Estimates for ideal, clean interfaces

| crystal | method | remark | W_sep [J/m^2] |
|---|---|---|---|
| Pm(0001)/Y₂C(0001) interface | surrogate r²SCAN+rVV10 | - | 2 |
| ScB₂(0001)/WTe₂(001) interface | surrogate r²SCAN+rVV10 | - | 1.56 |
| Pnma GdAlO3(100) on Pnma CaTiO3(001) | surrogate r²SCAN+rVV10 | - | 3 |
| RbTbS₂(101̄4)/Sr₃BiN(110) interface | surrogate r²SCAN+rVV10 | - | 0.73 |
| TbMg(100)/ScSi(001) interface | surrogate r²SCAN+rVV10 | - | 2.32 |
| TiB(001)/Co₂MnGa(100) interface | surrogate r²SCAN+rVV10 | - | 4.94 |
| Ga(010)/WC-terminated W₂C(110) interface | surrogate r²SCAN+rVV10 | this method has passed no lab check, and failed one on pairs that react | 2.96 |
| K₃P(101̄0)/Ba₅Nb₄O₁₅(0001) interface | surrogate r²SCAN+rVV10 | - | 1 |